{"compound": "O6Pr3Tb(111) surface", "space_group": "Ia-3", "method": "ML-r²SCAN", "remark": "4f levels left out", "ionization potential [eV]": 5.17}
{"compound": "BeBiGaO4(410) surface", "space_group": "Pnma", "method": "ML-r²SCAN", "ionization potential [eV]": 6.04}
{"compound": "K3S11Ta2(20-1) surface", "space_group": "C2/c", "method": "ML-r²SCAN", "ionization potential [eV]": 4.72}
{"compound": "Bi2SeTe2(0001) surface", "space_group": "R-3m", "method": "ML-r²SCAN", "ionization potential [eV]": 5.54}
{"compound": "Ag4BeMgSe8Si2(201) surface", "space_group": "P-4", "method": "ML-r²SCAN", "ionization potential [eV]": 5.66}
{"compound": "Ba2GdGaS5", "space_group": "P-1", "system": "(021) surface", "method": "ML-r2SCAN+rVV10", "ionization potential [eV]": 5.06}
{"compound": "LiNdS2", "space_group": "I41/amd", "system": "(103) surface", "method": "ML-r2SCAN+rVV10", "remark": "4f levels left out", "ionization potential [eV]": 5.29}
{"compound": "AlLa2Se5(20-1) surface", "space_group": "C2/m", "method": "ML-r2SCAN+rVV10", "ionization potential [eV]": 5.33}
{"compound": "ErLi2NaO3(100) surface", "space_group": "P2_1/c", "method": "ML-r²SCAN", "remark": "4f levels left out", "ionization potential [eV]": 4.03}
{"compound": "CdI2Sb2(01-12) surface", "space_group": "R-3m", "method": "ML-r2SCAN+D4", "ionization potential [eV]": 5.15}
{"compound": "Au3O8Re(01-11) surface", "space_group": "P-3m1", "method": "ML-r²SCAN", "ionization potential [eV]": 7.37}
{"compound": "InLuO7SbY(141) surface", "space_group": "Imma", "method": "ML-r²SCAN", "ionization potential [eV]": 5.94}
{"compound": "Be2InN5Si2(001) surface", "space_group": "P2_1", "method": "ML-r²SCAN", "ionization potential [eV]": 5.67}
{"compound": "rock-salt ILi(100) surface", "method": "ML-r²SCAN", "ionization potential [eV]": 6.36}
{"compound": "In4P4TeZn(11-20) surface", "space_group": "R3m", "method": "ML-r²SCAN", "ionization potential [eV]": 5.28}
{"compound": "K4Bi3SbS12", "space_group": "P-1", "system": "(111) surface", "method": "ML-r²SCAN", "ionization potential [eV]": 4.74}
{"compound": "KAgZrSe3", "space_group": "Cmcm", "system": "(001) surface", "method": "ML-r2SCAN+rVV10", "ionization potential [eV]": 4.95}
{"compound": "BaIn2Se4(100) surface", "space_group": "C2/m", "method": "ML-r2SCAN+rVV10", "ionization potential [eV]": 5.49}
{"compound": "beta-Ag2MoO4(111) surface", "method": "ML-GGA-PBEsol", "ionization potential [eV]": 5.61}
{"compound": "Fe2N4Sr3(001) surface", "space_group": "Pnna", "method": "ML-r²SCAN", "ionization potential [eV]": 2.02}
{"compound": "O8PPb3V(10-14) surface", "space_group": "R-3m", "method": "ML-r2SCAN+rVV10", "ionization potential [eV]": 6.02}
{"compound": "GdWO4I", "space_group": "C2/m", "system": "(11-1) surface", "method": "ML-r2SCAN+rVV10", "ionization potential [eV]": 6.54}
{"compound": "GaHfO5Sc(10-2) surface", "space_group": "P2_1/m", "method": "ML-r²SCAN", "ionization potential [eV]": 6.97}
{"compound": "CsICl4", "space_group": "I4/mcm", "system": "(105) surface", "method": "ML-r²SCAN", "ionization potential [eV]": 6.58}
{"compound": "Br2SiTe(100) surface", "space_group": "C2/c", "method": "ML-r²SCAN", "ionization potential [eV]": 6.18}
{"compound": "In3GaF6", "space_group": "Fmmm", "system": "(133) surface", "method": "ML-r²SCAN", "ionization potential [eV]": 5.05}
{"compound": "O12Sc4Zr3(111) surface", "space_group": "P-1", "method": "ML-r²SCAN", "ionization potential [eV]": 6.73}
{"compound": "MgNi2CoO6", "space_group": "R3", "system": "(2-1-13) surface", "method": "ML-r2SCAN+U+rVV10", "ionization potential [eV]": 6.47}
{"compound": "PrS3Si(10-1) surface", "space_group": "P2_1/c", "method": "ML-r2SCAN+rVV10", "remark": "4f levels left out", "ionization potential [eV]": 5.49}
{"compound": "BaAl2Sb2O7", "space_group": "R32", "system": "(0001) surface", "method": "ML-r2SCAN+rVV10", "ionization potential [eV]": 4.94}
{"compound": "BiGeNaO3(120) surface", "space_group": "P2_12_12_1", "method": "ML-r²SCAN", "ionization potential [eV]": 4.73}
{"compound": "AgSiTe3Zn(001) surface", "space_group": "P2_1/c", "method": "ML-r²SCAN", "ionization potential [eV]": 5.38}